ML-r2SCAN+U gives Cr4Si2O7Br2 (No. 7) a predicted gap slope with log volume of 1.41 eV. ML-r2SCAN+U shifted to the HSE06 gap gives CdMoF6 (P-31c) a refractive index at 589 nm (across c) of 1.59.